# Values estimated by a neural network

With ML-r2SCAN+rVV10, we obtain for cubic GaP (110) deposited on TiO$_2$ (100) [P4$_2$/mnm] (remark: this method failed a lab check) a work of separation per unit area of 0.5 J m⁻².
With ML-r2SCAN+rVV10, we obtain for Pm-3m HoMg(110) on F-43m BAs(111)A, fit 3 (remark: this method failed a lab check) a work of separation per unit area of 2.8 J m⁻².
Calculations on trigonal CaMg$_2$N$_2$ (0001) deposited on orthorhombic Ca$_2$SnO$_4$ (010) with ML-r2SCAN+rVV10 (remark: this method failed a lab check) yield a work of separation per unit area of 1.7 J m⁻².
With ML-r2SCAN+rVV10, we obtain for hexagonal WSe$_2$ (0001) deposited on orthorhombic Ru$_4$Si$_3$ (001) (remark: this method failed a lab check) a work of separation per unit area of 0.9 J m⁻².
Calculations on cubic CeO$_2$ (110) deposited on hexagonal Ru (0001) with ML-r2SCAN+rVV10 (remark: this method failed a lab check) yield a work of separation per unit area of 2.0 J m⁻².
With ML-r2SCAN+rVV10, we obtain for rhombohedral BaTiO$_3$ (11$\bar{2}$0) deposited on cubic KI (110) (remark: this method failed a lab check) a work of separation per unit area of 0.5 J m⁻².
Calculations on P63mc CdSe(10-10) on Fm-3m LaSb(100) with ML-r2SCAN+rVV10 (remark: this method failed a lab check) yield a work of separation per unit area of 0.7 J m⁻².
With ML-r2SCAN+rVV10, we obtain for cubic MgAu (100) deposited on cubic Na$_2$Te (110), fit 3 (remark: this method failed a lab check) a work of separation per unit area of 0.8 J m⁻².